V(110)/CoSi(110) interface | ML-r²SCAN+rVV10 (remark: this method failed a lab check) | ideal work of separation (W_sep) 4.51 J m⁻²
CuPd(110) on TiAl-ended Ti3AlN(001) (antiperovskite structure) | ML-r²SCAN+rVV10 (remark: this method failed a lab check) | ideal work of separation (W_sep) 3.92 J m⁻²
Re(0001)/B-terminated YB2(0001) interface | ML-r²SCAN+rVV10 (remark: this method failed a lab check) | ideal work of separation (W_sep) 5.94 J m⁻²
Pd(111)/B-terminated ReB2(0001) interface | ML-r²SCAN+rVV10 (remark: this method failed a lab check) | ideal work of separation (W_sep) 3.32 J m⁻²
Tl(0001)/Ta-terminated Ta2B(001) interface | ML-r²SCAN+rVV10 (remark: this method failed a lab check) | ideal work of separation (W_sep) 2.24 J m⁻²
Bi(0001)/B-terminated Ta2B(001) interface | ML-r²SCAN+rVV10 (remark: this method failed a lab check) | ideal work of separation (W_sep) 1.30 J m⁻²
Pb(001) on Sn-ended Zr2SnC(0001) (211 MAX structure) | ML-r²SCAN+rVV10 (remark: this method failed a lab check) | ideal work of separation (W_sep) 1.20 J m⁻²
Ta(110) on Ta-ended TaN(10−12) (tungsten carbide structure) | ML-r²SCAN+rVV10 (remark: this method failed a lab check) | ideal work of separation (W_sep) 4.34 J m⁻²